Values estimated by a neural network (not first-principles results)

When a-Si–Na–B–O (28.1 at.% Si, 6.7 at.% Na, 2.2 at.% B and 63 at.% O) is calculated with ML-r²SCAN+rVV10 (remark: a learned potential made the glass), the density is 2.26 g/cm³.

We ran ML-r²SCAN+rVV10 on amorphous Y29Al28Hf26Si17 oxide (remark: a learned potential made the glass) and found that its density is 5.46 g/cm³.